Estimates, from a fitted model

Keep in mind that the ML-estimated shear modulus of Ag₆MgS₁₂Si₄ is 13.7 GPa.
Keep in mind that the ML-estimated volume per atom of CuBi₆H₆C₂S₁₀N is 17.0 Å³.
Keep in mind that the ML-estimated Debye temperature θ_D of Cs₁₂PrRh₄ is 60 kelvins.
Keep in mind that the ML-estimated thermal conductivity of Er₂Lu₂O₂₁Si₆Y₂ is 3.97 W/m·K.
Keep in mind that the ML-estimated fundamental gap of CuGa0.1In0.9Te2 is 1.05 eV.
Keep in mind that the ML-estimated fundamental gap of La₀.₀₁Yb₀.₉₉ZnO₃ is 3.06 eV.
Keep in mind that the ML-estimated second-order elastic constant C13 of Sr(TlO)2 is 17.4 GPa.
Keep in mind that the ML-estimated fundamental gap of Rb₂CdGeS₃.₆Se₀.₄ is 3.23 eV.
Keep in mind that the ML-estimated Debye temperature θ_D of Bi₄La₃Rh₃ is 190 kelvins.
Keep in mind that the ML-estimated static dielectric constant of Ag₂Mo₇S₇Se₉ is 12.
Keep in mind that the ML-estimated volume per atom of C₈H₁₀MgN₄O₆Se₂ is 11.3 Å³.
Keep in mind that the ML-estimated volume modulus of Br3Sc is 14.5 GPa.